Surrogate-model predictions

Compound; Symmetry; System; Theory; Result
3C-SiC; -; As_Si-B_C pair; ML-HSE06; binding energy (Fermi level at the valence band's top) 0.55 eV
monoclinic HfO2; P21/c; C in place of one Hf atom paired with F substituting for O; ML-predicted HSE06; binding energy (positive if they attract) (C_Hf(+1) + F_O(+1) → C_Hf–F_O(+2)) 0.55 eV